Estimates, from a fitted model

Sample: Tl0.94Cs0.06CuSe2. Known ML-estimated formation enthalpy per atom: -0.25 eV/atom. Sample: LuMg2Ga4CoO11. Known ML-estimated optical refractive index: 2.0. Sample: Ga0.26In0.74As0.9Sb0.1 (space group F-43m, no. 216). Known ML-estimated bandgap: 0.62 eV. Sample: CsBr0.9Cl0.1. Known ML-estimated bandgap: 7.11 eV.